crystal & space group & case & theory & result \\
\hline
Nb4FeP & P4/mcc & (110) surface & ML-r2SCAN & surface energy 2.4 J/m2 \\
TcFe4Co(110) slab & P4/mmm, tetragonal & - & ML-RPBE & adsorption energy of CO by RPBE -1.7 eV \\
K2PbTe2 & Cmc2_1, orthorhombic & - & ML-HSE06 & estimated band gap 1.5 eV \\
tetragonal HfO2(001) on top of ferroelectric orthorhombic HfO2(100) & - & - & ML-r²SCAN+rVV10 with HSE06 band edges & valence offset (film less substrate) -0.3 eV \\